Surrogate-model predictions

* wurtzite ZnO, nearest-neighbor pair of Si replacing a Zn atom and a C_O substitution: surrogate HSE06 (remark: shallow levels aren't counted) +1/0 ionization level above the VBM 2.51 eV
* rutile SnO2, Ca_Sn-Be_i complex: ML-HSE06 (remark: shallow levels aren't counted) distance of the +2/+1 level below the conduction band 2.84 eV